| compound | space group | theory | remark | result |
|---|---|---|---|---|
| amorphous Fe44Co28Ni24Hf4 | - | ML-r²SCAN | a learned potential made the glass | mass density ρm 8.76 g/cm^3 |
| triclinic ordered IrAsS0.375Se0.625 | #1 | ML-r²SCAN+rVV10 | - | estimated band gap Eg 1.29 eV |
| triclinic Al4SiO8 | #2 | ML-r²SCAN | - | hole effective mass 4.7 m_e |
| 68SiO2–32SrO glass (mol%) | - | ML-r²SCAN+rVV10 | a learned potential made the glass | energy of formation -3.12 eV per atom |
| RhSb/ZnO(000-1) | - | ML-r²SCAN with HSE06 band edges | this method failed a lab check | φBn 0.70 eV |
| Ni2In3/AlSb(110) | - | ML-r²SCAN | - | specific interfacial energy 0.77 J m-2 |
| trigonal InAsRh19 | #157 | ML-r²SCAN | - | ΔEf -0.04 eV per atom |
| Sr21Sb49Te30 glass | - | ML-r²SCAN with HSE06's shift | a learned potential made the glass; this method failed a lab check | estimated Tauc gap energy ET 0.83 eV |
| triclinic In16Ag15RbSe24S8 | #1 | ML-HSE06 | - | estimated band gap Eg 1.14 eV |
| rhombohedral YCuO2 | #166 | ML-r²SCAN | - | high-frequency dielectric constant ε∞ (r2SCAN) 4.65 |
| Ti4WN5 | I4/m | ML-r²SCAN | - | shear modulus μ 180 GPa |
| Sr2YNbO6 | Pn-3 | ML-r²SCAN | - | static εr 40.0 |